Machine-learning estimates (not simulated directly)

[ML-r²SCAN+rVV10] film of BaTiO3 (100) (Amm2) on MnS (100) (Fm-3m) (remark: this method failed a lab check): work of separation = 1.5 J/m²
[ML-r²SCAN+rVV10] film of V3B4 (001) (Immm) on ZrTe (10-11) (P-6m2) (remark: this method failed a lab check): work of separation = 3.3 J/m²
[ML-r²SCAN+rVV10] film of NdScO3 (100) (Pnma) on ZnSe (110) (F-43m) (remark: this method failed a lab check): work of separation = 1.2 J/m²
[ML-r²SCAN+rVV10] P63/mmc Ru(0001) on Pmc21 ScAlN2(100) [wurtzite (11-20)] (remark: this method failed a lab check): work of separation = 2.7 J/m²
[ML-r²SCAN+rVV10] film of Ti5Si4 (100) (P4_12_12) on Au (100) (Fm-3m), lattice match 4 (remark: this method failed a lab check): work of separation = 3.4 J/m²
[ML-r²SCAN+rVV10] film of CaF2 (111) (Fm-3m) on WO3 (001) (P4/nmm) (remark: this method failed a lab check): work of separation = 0.3 J/m²
[ML-r²SCAN+rVV10] film of NbO2 (100) (I4_1/a) on SnS2 (0001) (P-3m1) (remark: this method failed a lab check): work of separation = 0.5 J/m²
[ML-r²SCAN+rVV10] film of Sn (110) (I4_1/amd) on InGaN2 (010) (Pmc2_1) [wurtzite (10-10)] (remark: this method failed a lab check): work of separation = 1.8 J/m²
[ML-r²SCAN+rVV10] film of Sr3SiO (010) (Pnma) on Al (111) (Fm-3m) (remark: this method failed a lab check): work of separation = 1.3 J/m²
[ML-r²SCAN+rVV10] Pnma Sr2Ge(100) on P63/mmc GaSe(0001) (remark: this method failed a lab check): work of separation = 0.5 J/m²
[ML-r²SCAN+rVV10] film of WB2 (0001) (P6_3/mmc) on Ge3N4 (10-10) (P31c) (remark: this method failed a lab check): work of separation = 3.7 J/m²
[ML-r²SCAN+rVV10] film of BiVO4 (010) (Pbcn) on NbAs2 (001) (C2/m), lattice match 2 (remark: this method failed a lab check): work of separation = 1.9 J/m²
[ML-r²SCAN+rVV10] film of Ag (110) (Fm-3m) on BaAgP (10-12) (P6_3/mmc), lattice match 4 (remark: this method failed a lab check): work of separation = 1.5 J/m²
[ML-r²SCAN+rVV10] P6/mmm TaB2(0001) on Pm-3n V3Sn(111) (remark: this method failed a lab check): work of separation = 5.4 J/m²
[ML-r²SCAN+rVV10] Im-3m Na(100) on P2/c InNbO4(010) (remark: this method failed a lab check): work of separation = 1.1 J/m²
[ML-r²SCAN+rVV10] film of Na (110) (Im-3m) on CuInSe2 (101) (I-42d) (remark: this method failed a lab check): work of separation = 1.1 J/m²